Machine-learning estimates, not calculations

With ML-r²SCAN+rVV10, we obtain for Co$_{2}$Si(100) (Pnma) covered by MoC(10$\bar{1}$1) (P$\bar{6}$m2) a work of separation of 5.14 J/m².
With ML-r²SCAN+rVV10, we obtain for Cmcm CrB(021) on P63/mmc TaS2(0001) a work of separation of 2.77 J/m².